Estimates, from a fitted model

# ML-estimated formation enthalpy [eV/atom]; ML-estimated Debye temperature θ_D [kelvin]
Ba2Sb: -1.02 160
AgBr2: -0.36 133
Ca3MoSe8Si: -1.25 220
C2/m Cl3Co: -0.88 219
Ag3F11MgPr2: -3.09 287
Ag3B3Nd2O9: -2.36 322
C2Cs2MgS6: -0.83 169
C2/m ScBr3: -2.00 163
AgKSe2: -0.63 163
AuP5: -0.08 299
Ga2Ag: -0.04 227
Sm3FeMoO9: -2.99 414
Au0.3Bi1.7O3: -1.09 221
Y3Si4: -0.79 450
Cr2HO5P: -2.14 506
Pbam Ge4Li13: -0.36 424